ML estimates for materials that may not exist:

We ran ML-r2SCAN with HSE06's shift on a-Si0.5Hf0.5O2 (remark: a learned potential made the glass; this method failed a lab check) and found that its predicted optical band gap (Tauc) is 6.0 eV.
We ran ML-DFT (r2SCAN) on Br in Al at 500 K and found that its free energy of solute segregation to grain boundaries is -1.6 eV.
When Tc in Mo at 500 K is calculated with ML-DFT (r2SCAN), the free energy of solute segregation to grain boundaries is -0.4 eV.
When the scandium aluminum nitride ScAl6N7 [P63, #173] is calculated with ML-DFT (r2SCAN), the ε_s is 9.